ML estimates for possibly hypothetical materials (not simulated directly).

Task: estimate the ML-DFT (r2SCAN) result for amorphous SnO₂-GeO₂-SiO₂-WO₃ (molar ratio 68:18:10:4) (remark: a learned potential made the glass).
Answer: static dielectric constant 12.3

Q: What does ML-r2SCAN with HSE06 band edges give for a F_O center in orthorhombic InO₄V (under the most favorable growth conditions for the defect) (remark: further charges may be stable)?
A: The formation energy with Fermi level in mid gap is 0.13 eV.

Task: estimate the ML-hybrid DFT (HSE06) result for KMoO₄Rb in C2/m.
Answer: electronic permittivity 2.49

Q: What does ML-DFT (r2SCAN) give for amorphous Ti₀.₈₄Si₀.₁₆O₁.₇₄N₀.₁₇ (remark: a learned potential made the glass)?
A: The formation energy is -2.65 eV/atom.

Q: What does ML-r2SCAN+rVV10 with HSE06 band edges give for a HfSiO₄(110) [I4₁/amd]/Ca₃VN₃(100) [Cmcm] junction?
A: The valence offset (film less substrate) is -5.30 eV.

Task: estimate the ML-DFT (r2SCAN) result for the (11-3) facet of ordered In₀.₅Al₁.₅O₃ in P2₁/c.
Answer: surface energy 1.43 J/m²

Task: estimate the ML-DFT (r2SCAN) result for Ga₂IrNiPt₂Ti₂ in P-4m2.
Answer: plasma frequency 3.47 eV

Task: estimate the ML-hybrid DFT (HSE06) result for Ca₇O₄₈VY₂₄ in R-3.
Answer: predicted band gap 2.66 eV

Task: estimate the ML-r2SCAN+U result for Cu₂F₈Ni in P2/c.
Answer: shear modulus 34.1 GPa

Task: estimate the ML-r2SCAN+rVV10 result for the (113) facet of AgLiZr₂ in P4/nmm.
Answer: work function 3.62 eV

Q: What does ML-r2SCAN+rVV10 give for monolayer Bi2Te3 on Ir(100)?
A: The unrelaxed work of separation is 2.86 J/m².

Q: What does ML-r2SCAN+U give for Bi₄FeGa₃O₁₂ in R3c?
A: The energy of formation is -1.69 eV per atom.

Task: estimate the ML-r2SCAN+rVV10 result for amorphous SiO₂-B₂O₃-La₂O₃-K₂O (molar ratio 70.1:18.8:7.8:3.2) (remark: a learned potential made the glass).
Answer: density 2.76 g/cm³

Q: What does ML-hybrid DFT (HSE06) give for Ge₄HgO₁₂Si₃ in P6₃?
A: The predicted band gap is 4.41 eV.

Q: What does ML-r2SCAN+rVV10 with HSE06 band edges give for a BaS(100) [Fm-3m]/RbLuSe₂(0001) [R-3m] junction?
A: The valence offset (film less substrate) is -2.78 eV.

Q: What does ML-DFT (r2SCAN) give for the (0001) facet of glaserite-type K₃LuO₈V₂?
A: The surface energy is 0.40 J/m².